# Neural-network predictions for real and hypothetical materials

When Ta2Se3 [P6322] is calculated with ML-r2SCAN, the cohesive energy per atom with spin-orbit coupling (SOC) is 5.36 eV/atom.